Rough figures, taken from calculations and perturbed at random.

Within the approximate HSE06 hybrid DFT approximation, the migration barrier (in all three dimensions) for diffusion of the Te(Ge)-v(Ge) complex in diamond-cubic Ge (Fd-3m, -2 charge state) takes the value 1.47 eV.
Here the solute-vacancy binding energy (positive if they attract) for diffusion of the Sn(Mo)-v(Mo) complex in bcc Mo (Im-3m) is given by approximate r2SCAN meta-GGA as 0.75 eV.
System: O on N's site next to S on N's site in wurtzite GaN (P63mc); functional: approximate HSE06 hybrid DFT; binding energy (positive if they attract) (Fermi level at mid-gap): about 0.14 eV.
The approximate HSE06 hybrid DFT result for the transition level below conduction band (0/-2) of F on O's site next to Ge on La's site in hexagonal La2O3 (P-3m1) (remark: the host may rearrange around F_O–Ge_La(-2)) is about 1.0 eV.
The approximate HSE06 hybrid DFT result for the transition level below conduction band (+3/+2) of Cu(i) in sapphire (Al2O3) is about 7.16 eV.
